Machine-learning estimates, not calculations

Mg (0001) (P6₃/mmc)/Co₂FeAl (100) (Fm3̄m) by ML-predicted r2SCAN+rVV10 -> work of separation 3.06 J/m²
HgCdTe₂ (001) (P4̄m2) [zincblende (100)]/NaInSe₂ (101̄4) (R3̄m) by ML-predicted r2SCAN+rVV10 -> work of separation 0.3 J/m²
CoGa₃ (111) (P4₂/mnm)/MoP₂ (111) (Cmc2₁) by ML-predicted r2SCAN+rVV10 -> work of separation 2.1 J/m²
PrH₂ (110) (Fm3̄m)/MgAl₂O₄ (110) (Fd3̄m) by ML-predicted r2SCAN+rVV10 (remark: this method failed a lab check: work of separation) -> work of separation 1.44 J/m²
Ni₃C (101̄4) (R3̄c)/W₂C (010) (Pbcn) by ML-predicted r2SCAN+rVV10 -> work of separation 5.25 J/m²
Cu (111) (Fm3̄m)/HfS₂ (0001) (P3̄m1) by ML-predicted r2SCAN+rVV10 (remark: this method failed a lab check: work of separation) -> work of separation 0.73 J/m²
I41md NbAs(001) on I4/mmm VNi3(001) by ML-predicted r2SCAN+rVV10 -> work of separation 5.04 J/m²
Pm-3m LaCd(100) on P63mc MgTe(11-20) by ML-predicted r2SCAN+rVV10 (remark: this method failed a lab check: work of separation) -> work of separation 1.26 J/m²
P-6m2 LiPd(0001) on P63/mmc Ti3Al(10-10) by ML-predicted r2SCAN+rVV10 -> work of separation 4.51 J/m²
OsSb₂ (110) (Pnnm)/CdZnTe₂ (112) (P4̄m2) [zincblende (110)] by ML-predicted r2SCAN+rVV10 -> work of separation 0.54 J/m²
La (001) bonded to rock salt-structured MgO (110) by ML-predicted r2SCAN+rVV10 (remark: this method failed a lab check: a work of adhesion's change between two substrates) -> work of separation 1.86 J/m²
Bi (011̄2) (R3̄m)/HfMo₂ (110) (Fd3̄m) by ML-predicted r2SCAN+rVV10 -> work of separation 2.98 J/m²
Pnma Co2Si(100) on Pnma Ni2Si(100) by ML-predicted r2SCAN+rVV10 -> work of separation 5.92 J/m²
AlAs (100) (F4̄3m)/La₄Ti₃O₁₂ (101̄4) (R3̄) by ML-predicted r2SCAN+rVV10 -> work of separation 2.06 J/m²
P63/mmc Dy(0001) on I4/m Nb5Te4(110) by ML-predicted r2SCAN+rVV10 -> work of separation 1.89 J/m²
Ti₃Ge (101) (I4̄)/B₁₃C₂ (011̄2) (R3̄m) by ML-predicted r2SCAN+rVV10 -> work of separation 4.6 J/m²
TaN (101̄1) (P6̄m2)/Zr (101̄0) (P6₃/mmc) by ML-predicted r2SCAN+rVV10 -> work of separation 4.1 J/m²
PdAs₂ (100) (Pa3̄)/Pd₃Sn (100) (Pm3̄m) by ML-predicted r2SCAN+rVV10 -> work of separation 2.68 J/m²
Fe₃Si (100) (Fm3̄m)/Ca₃Ti₂O₇ (100) (Cmc2₁) by ML-predicted r2SCAN+rVV10 (remark: this method failed a lab check: work of separation) -> work of separation 1.61 J/m²
K₂O (110) (Fm3̄m)/BiFeO₃ (112̄0) (R3c) by ML-predicted r2SCAN+rVV10 -> work of separation 1.46 J/m²
NiAl(110) on SiO2(101) (α-cristobalite structure) by ML-predicted r2SCAN+rVV10 (remark: this method failed a lab check: a work of adhesion's change between two substrates) -> work of separation 0.24 J/m²
Bi₂OS₂ (001) (P4/nmm)/Pb₂ZrTiO₆ (110) (I4mm) [perovskite (100)] by ML-predicted r2SCAN+rVV10 -> work of separation 1.22 J/m²
Pd₂Si (0001) (P6̄2m)/SrF₂ (111) (Fm3̄m) by ML-predicted r2SCAN+rVV10 (remark: this method failed a lab check: work of separation) -> work of separation 0.48 J/m²
Fm-3m ScB12(110) on P63/mmc Ti(10-11) by ML-predicted r2SCAN+rVV10 -> work of separation 5.67 J/m²
P4/mmm TaRu(101) on P63/m Ti3Se4(10-10) by ML-predicted r2SCAN+rVV10 -> work of separation 1.81 J/m²
Cu (111) (Fm3̄m)/BaHI (001) (P4/nmm) by ML-predicted r2SCAN+rVV10 (remark: this method failed a lab check: work of separation) -> work of separation 0.43 J/m²
IrO₂ (110) (P4₂/mnm)/ZnTe (100) (F4̄3m) by ML-predicted r2SCAN+rVV10 (remark: this method failed a lab check: work of separation) -> work of separation 1.15 J/m²
Co (0001) bonded to anti-CdI2-structured Nb₂C (011̄2) by ML-predicted r2SCAN+rVV10 (remark: this method has passed no lab check, and failed one on pairs that react) -> work of separation 3.6 J/m²
F-43m CdS(111)A on P-3m1 MgI2(0001) by ML-predicted r2SCAN+rVV10 -> work of separation 0.27 J/m²
BaAg₅ (101̄0) (P6/mmm)/ZrRu (100) (Pm3̄m) by ML-predicted r2SCAN+rVV10 -> work of separation 2.7 J/m²
SnWO₄ (010) (Pnna)/FeP₂ (010) (Pnnm) by ML-predicted r2SCAN+rVV10 -> work of separation 0.81 J/m²
Sb₂Te (0001) (P3̄m1)/Hf (101̄1) (P6₃/mmc) by ML-predicted r2SCAN+rVV10 -> work of separation 2.33 J/m²